{"formula": "orthorhombic C10H8ClN", "sg": "Pca21", "case": "Se on the Cl site (Se_Cl)", "xc": "ML-DFT-HSE06", "remark": "further charges may be stable", "transition level above valence band (0/-1) [eV]": 2.5}